Learned estimates of DFT results for possibly hypothetical materials (not first-principles results).

formula; symmetry; case; method; formation energy of a close antisite pair [eV]
AlAgTe2; I-42d; Ag and Al on each other's sites, charge: 0; ML-DFT-r2SCAN; 1.42
Al2Pt3Sr; P6/mmm; Al and Pt on each other's sites, charge: 0; ML-DFT-r2SCAN; 2.30
Ba5Ta4Te15; P-3m1; Ba and Ta on each other's sites, charge: 0; ML-DFT-r2SCAN; 3.59
NbIn2O5; C2/c; In and Nb on each other's sites, charge: 0; ML-r2SCAN+U; 0.47
Al2Ta3; P4/mbm; Al and Ta on each other's sites, charge: 0; ML-DFT-r2SCAN; 2.95
SrSnS3; Pnma; Sr and Sn on each other's sites, charge: 0; ML-DFT-r2SCAN; 2.43
AuBi6Sn3KS17; R-3m; Bi and Sn on each other's sites, charge: 0; ML-r2SCAN+rVV10; 0.60
RaFeGe3N7; Cmcm; Fe and Ra on each other's sites, charge: 0; ML-DFT-r2SCAN; 5.55
GaV3C; Pm-3m; Ga and V on each other's sites, charge: 0; ML-DFT-r2SCAN; 2.89
MgSrSi; P4/nmm; Mg and Si on each other's sites, charge: 0; ML-DFT-r2SCAN; 3.28
AlPt3B; R-3c; B and Pt on each other's sites, charge: 0; ML-DFT-r2SCAN; 3.42
Mo2GeSi3; Pmmn; Ge and Si on each other's sites, charge: 0; ML-DFT-r2SCAN; 0.08
MoCa3O6; P21/c; Ca and Mo on each other's sites, charge: 0; ML-DFT-r2SCAN; 3.77
As6P6OsPt4; P21; Pt and P on each other's sites, charge: 0; ML-DFT-r2SCAN; 2.57
Rh2BaSb; R-3m; Rh and Sb on each other's sites, charge: 0; ML-DFT-r2SCAN; 2.07
Tb4As2Se2O; C2/m; As and Se on each other's sites, charge: 0; ML-DFT-r2SCAN; 0.24
FeZr6Ge2; P-62m; Fe and Ge on each other's sites, charge: 0; ML-DFT-r2SCAN; 0.82
Sm3Al5O12; Ia-3d; Al and Sm on each other's sites, charge: 0; ML-DFT-r2SCAN; 3.92
NbGdO4; Pnna; Gd and Nb on each other's sites, charge: 0; ML-DFT-r2SCAN; 2.45
Rb3Pm2GdTe6; C2/m; Gd and Pm on each other's sites, charge: 0; ML-r2SCAN+rVV10; -0.06
GaDy2Si; P21/m; Dy and Si on each other's sites, charge: 0; ML-DFT-r2SCAN; 4.28
PtAgLa; Pnma; Ag and Pt on each other's sites, charge: 0; ML-DFT-r2SCAN; 0.46
Au3InGe; P21/m; Au and In on each other's sites, charge: 0; ML-DFT-r2SCAN; 0.38
Nb2InC; P63/mmc; In and Nb on each other's sites, charge: 0; ML-DFT-r2SCAN; 3.82
ZrSr2O4; I4/mmm; Sr and Zr on each other's sites, charge: 0; ML-DFT-r2SCAN; 3.53
Be3MgTe4; I-42m; Be and Mg on each other's sites, charge: 0; ML-r2SCAN+rVV10; -0.08
PtV; Pmma; V and Pt on each other's sites, charge: 0; ML-DFT-r2SCAN; 1.53
GeHf3O8; P1; Ge and Hf on each other's sites, charge: 0; ML-DFT-r2SCAN; 1.60
PdCrRu2; Fm-3m; Cr and Pd on each other's sites, charge: 0; ML-DFT-r2SCAN; 0.04
Zn6CuMn2; C2/m; Cu and Zn on each other's sites, charge: 0; ML-DFT-r2SCAN; -0.14
CrY3O6; Cmc21; Cr and Y on each other's sites, charge: 0; ML-DFT-r2SCAN; 2.73
Ir2Y5; C2/c; Ir and Y on each other's sites, charge: 0; ML-DFT-r2SCAN; 4.75